Crystal & Space group & Method & Reflectance at 550 nm [%] \\
\hline
Cs3 Sb8 Zr4 & P$\bar{4}$m2 & ML-r2SCAN meta-GGA & 41.1 \\